Throughout this document, values are a machine-learned model's estimates of what the named functional would produce, not calculations or measurements. Some random noise has been added.

Turning to a film of Cu(111) on TiSi-ended Mn5Si3-type Ti5Si3(0001) with S at 2.1 atoms per nm² at the interface (remark: this method has passed no lab check, and failed one on pairs that react), the surrogate r2SCAN+rVV10 relaxed interfacial work of separation amounts to about 1.9 J/m2.
In this work, the dopant segregation energy (positive if the dopant prefers the semiconductor interior to every interface site) for Bi on the Ge sublattice at the boundary between Ge(001) and a film of LaSi (remark: an idealized interface) at the surrogate r2SCAN level is -2.2 eV.
The surrogate r2SCAN value of the relaxed separation work for the Sr(001)/Zr-ended aluminium diboride-type ZrB2(0001) boundary decorated with 4.8 atoms of B per square nanometre (remark: not checked against measurements) is 2.2 J/m².
Within the surrogate r2SCAN+rVV10 approximation, the interfacial work of separation (both surfaces relaxed, impurity retained by the one that binds it more strongly) for Li(110) bonded to B-ended aluminium diboride-type TiB2(0001) with Mg at 0.56 monolayer coverage in between (remark: this method has passed no lab check, and failed one on pairs that react) takes the value 3.0 J/m².
For Ga substituting for Ge next to substitutional Ba on the Ge site in germanium, the surrogate HSE06 defect binding energy (pair and separate parts all uncharged, positive means bound) is about 0.5 eV.
If surrogate HSE06 is used for a complex of substitutional Ga on the Ge site and an extra W atom between lattice sites at nearest-neighbour separation in SiGe, ordered as zinc blende (the real alloy is random) (remark: all defects neutral), the resulting pairwise binding energy is about 1.54 eV.
The value we adopt for the surrogate r2SCAN+rVV10 work of separation (relaxed separated slabs minus the joined interface, per unit area, with the impurity on its preferred side) of the CuAu(101)/α-MoB-type MoB(112) junction incorporating 7.8 B atoms per square nanometre (remark: this method has passed no lab check, and failed one on pairs that react) is about 2.8 J/m².
Method: surrogate HSE06; property: binding energy (neutral pair relative to its separate neutral parts, positive if bound); structure: Sc2O3 containing the P-on-Sc substitution and interstitial Cu as nearest neighbours; value: 2.1 eV.
For a system consisting of Ba(110)/anti-CdI2-type Ta2C(01-11) with 11.5 atoms of Cl per square nanometre between film and substrate (remark: this method has passed no lab check, and failed one on pairs that react), the surrogate r2SCAN+rVV10 film-substrate work of separation (including relaxation, with the impurity remaining on the surface where it is more stable) is about 0.53 J/m2.
Our surrogate HSE06 estimate of the defect-defect binding energy for a complex of one Co atom in place of a host Ge atom and an interstitial Nb atom at nearest-neighbour separation in germanium (remark: all defects neutral) is 2.02 eV.
The short answer is that the surrogate r2SCAN+rVV10 interfacial work of separation (both surfaces relaxed, impurity retained by the one that binds it more strongly) for an interface holding O at a coverage of 0.75 ML between Au(001) and aluminium diboride-type ScB2(10-11) (remark: this method has passed no lab check, and failed one on pairs that react) is 0.81 J/m2.
The table lists the surrogate HSE06 pair stabilization energy (energy saved by combining two neutral defects into a neutral complex) for GaN (P63mc) with Ag at a site normally held by Ga sitting right next to Sn occupying one Ga site as 3.0 eV.
The segregation energy (final minus initial energy as the dopant leaves the semiconductor interior for the best interface site) for one Pt atom in an interstitial position at the junction of Gd3Si5 and Ge(001) (remark: an idealized interface), according to surrogate r2SCAN, is -3.77 eV.
According to surrogate HSE06, the pair binding energy (neutral charge states, negative if unbound) for the Cu-on-Si substitution and one Pt atom in an interstitial position in adjacent positions in the SiGe, ordered as zinc blende (the real alloy is random) lattice equals about 1.3 eV.
Within the surrogate HSE06 approximation, the vacancy-dopant cluster binding energy (amount by which the neutral cluster lies below all its isolated neutral parts) for the In2BeV cluster in Si (Fd-3m) takes the value 5.0 eV.
